Surrogate-model predictions

ML-estimated HSE run on monoclinic Ga₂O₃, nearest-neighbor Li(Ga)–Se(O) pair (remark: shallow levels aren't counted) finished: transition level (4+/2+) above Ev = 1.52 eV
estimated HSE run on 4H-SiC [P6₃mc, #186], nearest-neighbor Ga(Si)–Pd(Si) pair finished: complex binding energy (energy released on pairing) for (Ga(Si)–Pd(Si))• formed from Ga(Si)× + Pd(Si)• = 0.38 eV
surrogate HSE run on rutile GeO₂, nearest-neighbor As(Ge)–S(O) pair finished: complex binding energy (energy released on pairing) for (As(Ge)–S(O))••••• formed from As(Ge)• + S(O)•••• = -1.1 eV
ML-estimated HSE run on HfO2 [Pca21], I on O's site next to interstitial Fe finished: complex binding energy (energy released on pairing) for (I(O)–Feᵢ)••••••• formed from I(O)••• + Feᵢ•••• = -1.7 eV
ML-HSE run on β-Si3N4 [P63/m], Hf on Si's site next to a vacancy of Si (remark: shallow levels aren't counted) finished: acceptor ionization energy (0/-) = 1.06 eV
ML-HSE run on zinc-blende ZnSe [F-43m], Ga on Se's site next to interstitial Ni (remark: shallow levels aren't counted) finished: double donor level (2+/+) above Ev = 0.16 eV
ML-r²SCAN run on cubic BAs [F4̄3m, #216], strontium interstitial migration, zinc-blende, +2 charge state finished: migration barrier = 1.94 eV
surrogate HSE run on B3 AlAs, nearest-neighbor Liᵢ–Oᵢ pair finished: complex binding energy (energy released on pairing) for (Liᵢ–Oᵢ)• formed from Liᵢ• + Oᵢ× = 0.3 eV
estimated r²SCAN run on trigonal SiO₂ [P3₂21, #154], sulfur interstitial migration, α-quartz, +1 charge state finished: migration barrier = 0.85 eV
surrogate HSE run on zinc blende Si₀.₅Ge₀.₅ [F4̄3m, #216], complex of interstitial hydrogen and interstitial vanadium, chemically ordered alloy finished: complex binding energy (energy released on pairing) for (Hᵢ–vanadiumᵢ)• formed from Hᵢ′ + vanadiumᵢ•• = 1.49 eV
ML-predicted HSE run on A-type La₂O₃, nearest-neighbor Hf(La)–Lu(La) pair finished: complex binding energy (energy released on pairing) for (Hf(La)–Lu(La))•• formed from Hf(La)• + Lu(La)• = 0.2 eV
surrogate HSE run on fluorite CaF₂, nearest-neighbor Na(Ca)–P(Ca) pair (remark: shallow levels aren't counted) finished: transition level (2-/4-) above Ev = 8.22 eV
estimated HSE run on rutile TiO₂, nearest-neighbor Nb(Ti)–Sn(Ti) pair (remark: shallow levels aren't counted) finished: donor ionization energy (+/0) = 0.21 eV
ML-HSE run on tetragonal SrTiO₃, nearest-neighbor Nb(Ti)–Hᵢ pair finished: complex binding energy (energy released on pairing) for Fermi level at the host's own trapped hole's level = -0.16 eV
ML-predicted HSE run on wurtzite AlN, nearest-neighbor Fe(Al)–P(N) pair finished: complex binding energy (energy released on pairing) for (Fe(Al)–P(N))•••• formed from Fe(Al)• + P(N)••• = 0.95 eV
surrogate HSE run on alpha-GaN, nearest-neighbor Si(Ga)–Coᵢ pair (remark: shallow levels aren't counted) finished: triple donor level (3+/2+) above Ev = 0.78 eV
surrogate r²SCAN run on cubic MgO [Fm3̄m, #225], bismuth interstitial migration, rock-salt, +1 charge state finished: migration barrier = 1.1 eV
ML-HSE run on CuAu-I ordered In₀.₅Ga₀.₅As [P4̄m2, #115], nearest-neighbor Al(Ga)–Te(As) pair, chemically ordered alloy finished: complex binding energy (energy released on pairing) for (Al(Ga)–Te(As))• formed from Al(Ga)× + Te(As)• = -0.03 eV
ML-estimated HSE run on hexagonal BN, nearest-neighbor Cl(N)–V(N) pair finished: complex binding energy (energy released on pairing) for (Cl(N)–V(N))′ formed from Cl(N)× + V(N)′ = 1.71 eV
surrogate HSE run on 2H-MoS₂, nearest-neighbor F(S)–Na(Mo) pair finished: complex binding energy (energy released on pairing) for (F(S)–Na(Mo))′′ formed from F(S)× + Na(Mo)′′ = 2.33 eV
ML-estimated r²SCAN run on cubic ZnTe [F4̄3m, #216], sulfur interstitial migration, zinc-blende, neutral finished: migration barrier = 0.61 eV
estimated HSE run on monoclinic ZrO2 [P21/c], N on O's site next to W on Zr's site finished: complex binding energy (energy released on pairing) for (N(O)–W(Zr))•••• formed from N(O)•• + W(Zr)•• = -0.43 eV
ML-HSE run on θ-Al₂O₃ [C2/m, #12], nearest-neighbor P(Al)–Ta(Al) pair (remark: shallow levels aren't counted) finished: donor level (+/0) above Ev = 4.86 eV
surrogate HSE run on monoclinic ordered Hf₀.₅Zr₀.₅O₂ [Pc, #7], nearest-neighbor Ag(Zr)–V(Hf) pair, chemically ordered alloy finished: complex binding energy (energy released on pairing) for (Ag(Zr)–V(Hf))′′′′′ formed from Ag(Zr)′′′ + V(Hf)′′ = 0.04 eV